Approximate values from a learned model for materials that may not exist.

Within ML-r²SCAN, Mo2Ga (P4/nmm, No. 129) is found to have a plasma frequency ωp of 4.19 eV. Y3Au2Al4 (R-3m, No. 166) was studied in ML-r²SCAN, where its plasma frequency ωp equals 3.52 eV. Cr2BiS6 (P4_2/mnm, No. 136) was studied in ML-r²SCAN, where its plasma frequency ωp equals 1.66 eV. VRhGa2 (Cm, No. 8) was studied in ML-r²SCAN, where its plasma frequency ωp equals 2.54 eV. Within ML-r²SCAN, Ho5Co2Sb7Ir7Ru2 (I4/m, No. 87) is found to have a plasma frequency ωp of 2.12 eV. Within ML-r²SCAN, Pd2Rh5W (Pbam, No. 55) is found to have a plasma frequency ωp of 4.25 eV. Within ML-r²SCAN, TaInCr14 (Cmmm) is found to have a plasma frequency ωp of 1.85 eV. TaIr3In2 (P4/mmm, No. 123) was studied in ML-r²SCAN, where its plasma frequency ωp equals 5.72 eV. Dy2NaSi2 (P4/mbm, No. 127) was studied in ML-r²SCAN, where its plasma frequency ωp equals 2.53 eV. La2MgCSb (P4/mmm, No. 123) was studied in ML-r²SCAN, where its plasma frequency ωp equals 3.42 eV. Y2PdPt4Si3 (P-4m2, No. 115) was studied in ML-r²SCAN, where its plasma frequency ωp equals 4.15 eV. Within ML-r²SCAN, Al3Ga2Ir6Rh6W3 (Pc, No. 7) is found to have a plasma frequency ωp of 3.32 eV. Ti6P2O (C2/m, No. 12) was studied in ML-r²SCAN, where its plasma frequency ωp equals 2.84 eV. Sr6La2Mg3Zn4N (I4/mmm, No. 139) was studied in ML-r²SCAN, where its plasma frequency ωp equals 2.35 eV. Within ML-r²SCAN, SrAuIn (P-6m2, No. 187) is found to have a plasma frequency ωp of 5.28 eV. Within ML-r²SCAN, AgPdPtAu (P3m1) is found to have a plasma frequency ωp of 6.09 eV. Within ML-r²SCAN, HfZn2Te2 (C2/m) is found to have a plasma frequency ωp of 2.65 eV. ZrTi2Ga2 (P4/mbm) was studied in ML-r²SCAN, where its plasma frequency ωp equals 2.29 eV. Within ML-r²SCAN, from the Fermi surface, Mg3PtAl4 (P4/mmm, No. 123) is found to have a direction-averaged plasma frequency of 6.79 eV. Rh4Pd5 (I4/mmm, No. 139) was studied in ML-r²SCAN, where its plasma frequency ωp equals 5.96 eV. Within ML-r²SCAN, Li6Sc2Ag13Pd12 (P-6, No. 174) is found to have a plasma frequency ωp of 4.15 eV. ZnRh2Al8 (Immm) was studied in ML-r²SCAN, where its plasma frequency ωp equals 4.21 eV. Within ML-r²SCAN, La2Y7Mg2Sc4Ru6 (P3, No. 143) is found to have a plasma frequency ωp of 1.84 eV. Within ML-r²SCAN, LaRhIrGe2 (P4/nmm, No. 129) is found to have a plasma frequency ωp of 3.79 eV. NbV4Ga3 (Cmmm, No. 65) was studied in ML-r²SCAN, where its plasma frequency ωp equals 2.57 eV. Li16Ti15Zn5Pt4 (P3_121, No. 152) was studied in ML-r²SCAN, where its plasma frequency ωp equals 1.50 eV. Y6SiSnSe3S (P6_3/mmc, No. 194) was studied in ML-r²SCAN+rVV10, where its plasma frequency ωp equals 3.06 eV. Within ML-r²SCAN+rVV10, La2GaBi (Cmcm, No. 63) is found to have a plasma frequency ωp of 1.73 eV. GeV3OS4 (P2, No. 3) was studied in ML-r²SCAN+rVV10, from the Fermi surface, where its direction-averaged plasma frequency equals 1.32 eV. BaIn2Mg (Pm, No. 6) was studied in ML-r²SCAN+rVV10, from the Fermi surface, where its direction-averaged plasma frequency equals 2.48 eV. Within ML-r²SCAN, LiCr2N3 (P-3m1, No. 164) is found to have a plasma frequency ωp of 1.94 eV. NbNi4Si3 (I4/mmm) was studied in ML-r²SCAN, where its plasma frequency ωp equals 3.58 eV.